{"formula": "CuAl2(101) on InGaP2(112) [zincblende (110)], lattice match 3", "xc": "ML-r2SCAN+rVV10 with HSE06 band edges", "remark": "this method failed a lab check", "barrier height ΦBn [eV]": 0.8}